Learned estimates of DFT results for known or invented materials (not calculations)

Calculations on C12H11BrO2 (space group P21, no. 4) with ML-r²SCAN+rVV10 yield a conduction-band effective mass of 6 m₀.
Calculations on the BaFe2Zn2(1 0 0) surface (space group P4/nmm, no. 129) with ML-r²SCAN+rVV10 yield an electron work function of 3.1 eV.
With ML-r2SCAN, we obtain for CuAu4Zn5 (space group P4/mmm, no. 123) a formation energy per atom of -0.2 eV per atom.
Calculations on a dilute Ag solute in Ti (space group P63/mmc) with ML-r2SCAN yield a heat of solution ΔH_sol from the pure element of 0.4 eV.
With ML-r2SCAN, we obtain for Ti2Ge2N5 (space group P-3m1) a Drude plasma energy ħΩ_p of 2.5 eV.
With an ML model of a dielectric-dependent hybrid + SOC, we obtain for La0.5Y0.5LuO3/SrHfO3, strained to BiScO3 (001) (remark: this method failed a lab check) a VBO (first layer − the second layer) of 1.0 eV.
With ML-HSE06, we obtain for AgCuZnSnO4 (space group I-4, no. 82) a predicted electronic band gap of 0.4 eV.
With ML-HSE06, we obtain for V2W2O11 (space group Pnma, no. 62) a predicted electronic band gap of 2.9 eV.